Estimated by a model fitted to DFT

Sr(111)/WSi-terminated W5Si3(110) interface by ML-predicted r²SCAN+rVV10 (remark: this method has passed no lab check, and failed one on pairs that react) → work of separation 2.06 J/m²
monoclinic Ca3V2O8(100)/orthorhombic InGaN2(110) [wurtzite (10-10)] interface by ML-predicted r²SCAN+rVV10 → work of separation 1.84 J/m²
bcc Nb(100)/orthorhombic NbB(010) interface by ML-predicted r²SCAN+rVV10 → work of separation 6.47 J/m²
rutile RuO2(100)/hexagonal YB2(11-20) interface by ML-predicted r²SCAN+rVV10 → work of separation 5.2 J/m²
Pm-3m TiTc(100) on P4/mbm Hf3Ge2(110) by ML-predicted r²SCAN+rVV10 → work of separation 5.22 J/m²
Ama2 Sr2GeSe4(100) on Pnma CaTiO3(100) by ML-predicted r²SCAN+rVV10 → work of separation 0.69 J/m²
Pt(111) on Zr-ended Zr2SnC(0001) (211 MAX structure) by ML-predicted r²SCAN+rVV10 (remark: this method has passed no lab check, and failed one on pairs that react) → work of separation 5.93 J/m²
orthorhombic MoO3(100)/rhombohedral PrAlO3(01-12) interface by ML-predicted r²SCAN+rVV10 → work of separation 1.35 J/m²
R-3m RbLuSe2(0001) on Fm-3m Rb2PtCl6(111) by ML-predicted r²SCAN+rVV10 → work of separation 0.41 J/m²
orthorhombic Pb2OClF(010)/cubic BaS(100) interface by ML-predicted r²SCAN+rVV10 → work of separation 0.24 J/m²
β-W(110)/cubic Ho2O3(110) interface by ML-predicted r²SCAN+rVV10 (remark: this method failed a lab check: work of separation) → work of separation 2.54 J/m²
Im-3m Fe(100) on Pm-3n W(100) by ML-predicted r²SCAN+rVV10 → work of separation 4.99 J/m²
TiN(001)/Si2N2O(010) interface by ML-predicted r²SCAN+rVV10 (remark: this method failed its lab check) → work of separation 1.82 J/m²
tetragonal Ta2Se(001)/cubic CdTe(100) interface by ML-predicted r²SCAN+rVV10 (remark: this method failed a lab check: work of separation) → work of separation 0.36 J/m²
Fe(110)/Ta2B(101) interface by ML-predicted r²SCAN+rVV10 (remark: this method has passed no lab check, and failed one on pairs that react) → work of separation 4.78 J/m²
cubic HfN(100)/tetragonal HfSiS(001) interface by ML-predicted r²SCAN+rVV10 → work of separation 1.42 J/m²
hexagonal NiAs(10-10)/orthorhombic In4Te3(010) interface by ML-predicted r²SCAN+rVV10 (remark: this method failed a lab check: work of separation) → work of separation 0.41 J/m²
tetragonal CoPt(001)/cubic Si(111) interface by ML-predicted r²SCAN+rVV10 (remark: this method failed a lab check: work of separation) → work of separation 4.73 J/m²
Sc(0001) on VC(001) (rock salt structure) by ML-predicted r²SCAN+rVV10 (remark: this method has passed no lab check, and failed one on pairs that react) → work of separation 3.58 J/m²
fcc Cu(100)/cubic PbTe(111) interface by ML-predicted r²SCAN+rVV10 (remark: this method failed a lab check: work of separation) → work of separation 1.29 J/m²
hexagonal MoS2(0001)/cubic Tl2PtCl6(111) interface by ML-predicted r²SCAN+rVV10 → work of separation 0.26 J/m²
Pnma YAlO3(001) on Fm-3m ZrO2(110) by ML-predicted r²SCAN+rVV10 → work of separation 2.19 J/m²
cubic AuZn(100)/monoclinic TaSe3(001) interface by ML-predicted r²SCAN+rVV10 → work of separation 1.22 J/m²
fluorite-type PtIn2(111)/hexagonal Ti5Si3(0001) interface by ML-predicted r²SCAN+rVV10 → work of separation 2.97 J/m²